Machine-learning estimates, not calculations

ML-HSE06 predicts that Ag on In's site next to Ge on In's site in bixbyite In2O3 (Ia-3) has a binding energy for Ag_In(-1) + Ge_In(+1) → Ag_In–Ge_In(0) of 0.68 eV. surrogate HSE06 predicts that a complex of Ti at a Ga site and a Fe atom at an interstitial site in wurtzite GaN (P63mc) has a defect-pair binding energy for Ti_Ga(+1) + Fe_i(+1) → Ti_Ga–Fe_i(+2) of -0.36 eV. ML-estimated HSE06 predicts that a complex of strontium substituting for hafnium and a Be_i interstitial in HfO2 (Pca21) has a binding energy (positive if they attract) (between neutral defects) of 7.37 eV. ML-estimated HSE06 gives a complex of Be replacing a Zr atom and substitutional Si on the Hf sublattice in Hf0.5Zr0.5O2 in hafnia's polar orthorhombic form, with Hf and Zr in alternate (001) planes a reaction energy gain for Be_Zr(+1) + Si_Hf(+1) → Be_Zr–Si_Hf(+2) of 1.01 eV. ML-HSE06 predicts that the Li-on-B substitution as a nearest neighbour of the F interstitial in h-BN (P63/mmc) has a binding energy associated with Li_B(0) + F_i(+1) → Li_B–F_i(+1) of 2.79 eV. ML-estimated HSE06 gives K at a site normally held by Ga and Mo at a site normally held by Ga on neighbouring sites in β-Ga2O3 a defect-pair binding energy for K_Ga(-1) + Mo_Ga(+2) → K_Ga–Mo_Ga(+1) of 2.02 eV. estimated HSE06 predicts that a complex of chlorine on the sulfur site and a nickel atom occupying a zinc site in zinc-blende ZnS has a binding energy evaluated at mid-gap of 0.19 eV. ML-HSE06 predicts that a nearest-neighbor pair of a Li interstitial and a K atom at an interstitial site in α-quartz SiO2 (P3221) has a fixed-charge binding energy for K_i(+1) + Li_i(+1) → K_i–Li_i(+2) of -1.02 eV. ML-predicted HSE06 predicts that a nearest-neighbor pair of Na in place of one Zn atom and Br replacing an O atom in wurtzite ZnO has a binding energy (positive if they attract) (between neutral defects) of 3.21 eV. ML-predicted HSE06 gives Sc substituting for W with a single La atom replacing W as its nearest neighbour in bulk 2H-WSe2 a binding energy (positive if they attract) (La_W(+1) + Sc_W(0) → La_W–Sc_W(+1)) of 1.26 eV. ML-predicted HSE06 predicts that the 1NN complex of one Cl atom in an interstitial position with interstitial Na in silicon has a binding energy of the +2 complex of -0.06 eV. ML-estimated HSE06 gives In substituting for Si and Cd on the Hf sublattice on neighbouring sites in hafnon, HfSiO4 an energy gain upon Cd_Hf(-1) + In_Si(-1) → Cd_Hf–In_Si(-2) of 0.1 eV. ML-predicted HSE06 predicts that the C_S-Fe_Mo pair in molybdenite (MoS2) (P63/mmc) has a binding energy of the neutral pair of 0.13 eV. ML-estimated HSE06 gives the Al_Sn-Nb_Sn pair in litharge-type SnO a charge-neutral pair binding energy of 0.58 eV. surrogate HSE06 predicts that the first-neighbour pair formed by Zr occupying one La site and the B-on-Al substitution in rhombohedral LaAlO3 (R-3c) has a binding energy for all-neutral constituents of 0.16 eV. surrogate HSE06 predicts that aluminum on the gallium site paired with a gallium atom occupying an arsenic site in zinc-blende GaAs (F-43m) has a binding energy of the -1 complex of 0.1 eV.